Estimates, from a fitted model

For each compound: ML-estimated incompressibility [GPa]; ML-estimated volume per atom [Å³/atom]
VGe2: 135 14.9
Fe5K3O9: 75 14.4
TbH3: 85 9.8
P-3c1 Al0.75Ga0.25H2.9: 31.4 9.7
Fe2CBr2: 28.3 19.3
CsYbSi2: 27.9 30
LuGe3Ni: 103 17.4
Ba2SrCu2(BiO4)2: 68 15.7
Y2CN3: 121 14.0
HfP2O7: 100 14.2
Eu0.2Fe0.8: 94 15.7
FeF: 94 11.9
Te0.69Se0.31: 19.5 31
Ti2O: 191 12.2
AlCuSeO: 89 14.5
MoGe4: 129 16.5